{"compound": "Pd(001) on paratellurite-type TeO2(101)", "method": "ML-r2SCAN+rVV10 with HSE06 band edges", "n-type SBH [eV]": 1.94}
{"compound": "V(110) on scheelite-type CaWO4(001)", "method": "ML-r2SCAN+rVV10 with HSE06 band edges", "n-type SBH [eV]": 1.13}
{"compound": "Rh(111) on TeO2(101) (paratellurite structure)", "method": "ML-r2SCAN+rVV10 with HSE06 band edges", "n-type SBH [eV]": 1.91}
{"compound": "Ni(001) on rutile-type SnO2(110)", "method": "ML-r2SCAN+rVV10 with HSE06 band edges", "n-type SBH [eV]": -0.09}
{"compound": "Zr(0001) on ilmenite-type MgTiO3(10−14)", "method": "ML-r2SCAN+rVV10 with HSE06 band edges", "n-type SBH [eV]": 0.73}
{"compound": "In(101) on Ga2O3(01−12) (corundum structure)", "method": "ML-r2SCAN+rVV10 with HSE06 band edges", "n-type SBH [eV]": 0.91}
{"compound": "Mg(0001) on fluorite-type SrF2(111)", "method": "ML-r2SCAN+rVV10 with HSE06 band edges", "n-type SBH [eV]": 2.14}
{"compound": "Sb(0001) on InTaO4(−111) (wolframite structure)", "method": "ML-r2SCAN+rVV10 with HSE06 band edges", "n-type SBH [eV]": 2.08}
{"compound": "Ag(111) on LiYF4(112) (scheelite structure)", "method": "ML-r2SCAN+rVV10 with HSE06 band edges", "n-type SBH [eV]": 4.11}
{"compound": "AgMg(110) on SiC(10−10) (4H type)", "method": "ML-r2SCAN+rVV10 with HSE06 band edges", "n-type SBH [eV]": 1.80}
{"compound": "Zn(0001) on MgGa2O4(001) (spinel structure)", "method": "ML-r2SCAN+rVV10 with HSE06 band edges", "n-type SBH [eV]": 1.36}
{"compound": "Al(111) on fluorite-type SrF2(111)", "method": "ML-r2SCAN+rVV10 with HSE06 band edges", "n-type SBH [eV]": 2.43}
{"compound": "Nb(110) on β-NaFeO2-type LiGaO2(100)", "method": "ML-r2SCAN+rVV10 with HSE06 band edges", "n-type SBH [eV]": 0.94}
{"compound": "Pt(111) on TiO2(110) (rutile type)", "method": "ML-r2SCAN+rVV10 with HSE06 band edges", "n-type SBH [eV]": 0.74}
{"compound": "Cr(110) on antifluorite-type Na2O(110)", "method": "ML-r2SCAN+rVV10 with HSE06 band edges", "n-type SBH [eV]": 0.09}
{"compound": "Al(111) on Sb2O3(100) (valentinite structure)", "method": "ML-r2SCAN+rVV10 with HSE06 band edges", "n-type SBH [eV]": 0.93}
{"compound": "Au(001) on bismite-type Bi2O3(−101)", "method": "ML-r2SCAN+rVV10 with HSE06 band edges", "n-type SBH [eV]": 1.91}
{"compound": "V(110) on SiO2(0001) (quartz type)", "method": "ML-r2SCAN+rVV10 with HSE06 band edges", "n-type SBH [eV]": 2.17}
{"compound": "Mo(110) on fluorite-type CeO2(110)", "method": "ML-r2SCAN+rVV10 with HSE06 band edges", "n-type SBH [eV]": 0.57}
{"compound": "Fe(110) on rock salt-type KCl(001)", "method": "ML-r2SCAN+rVV10 with HSE06 band edges", "n-type SBH [eV]": 2.33}
{"compound": "Ta(110) on scheelite-type SrMoO4(001)", "method": "ML-r2SCAN+rVV10 with HSE06 band edges", "n-type SBH [eV]": 0.71}
{"compound": "Au(001) on AlN(10−10) (wurtzite structure)", "method": "ML-r2SCAN+rVV10 with HSE06 band edges", "n-type SBH [eV]": 3.43}
{"compound": "Pb(111) on rock salt-type KBr(110)", "method": "ML-r2SCAN+rVV10 with HSE06 band edges", "n-type SBH [eV]": 2.38}
{"compound": "W(110) on BaF2(111) (fluorite structure)", "method": "ML-r2SCAN+rVV10 with HSE06 band edges", "n-type SBH [eV]": 2.89}
{"compound": "Rh(001) on orthorhombic perovskite-type LaScO3(001)", "method": "ML-r2SCAN+rVV10 with HSE06 band edges", "n-type SBH [eV]": 2.72}
{"compound": "Sb(0001) on scheelite-type BaWO4(101)", "method": "ML-r2SCAN+rVV10 with HSE06 band edges", "n-type SBH [eV]": 3.63}
{"compound": "Cr(110) on Sr-terminated orthorhombic perovskite-type SrHfO3(010)", "method": "ML-r2SCAN+rVV10 with HSE06 band edges", "n-type SBH [eV]": 1.84}
{"compound": "Cu(111) on NaTaO3(010) (orthorhombic perovskite structure)", "method": "ML-r2SCAN+rVV10 with HSE06 band edges", "n-type SBH [eV]": 0.60}
{"compound": "Ir(001) on GaPO4(01−12) (berlinite structure)", "method": "ML-r2SCAN+rVV10 with HSE06 band edges", "n-type SBH [eV]": 2.81}
{"compound": "CuZn(110) on In2O3(11−20) (corundum type)", "method": "ML-r2SCAN+rVV10 with HSE06 band edges", "n-type SBH [eV]": -0.44}
{"compound": "CuAu(101) on ZrO2(110) (polar orthorhombic hafnia structure)", "method": "ML-r2SCAN+rVV10 with HSE06 band edges", "n-type SBH [eV]": 2.48}
{"compound": "Pt(111) on rock salt-type KCl(001)", "method": "ML-r2SCAN+rVV10 with HSE06 band edges", "n-type SBH [eV]": 3.73}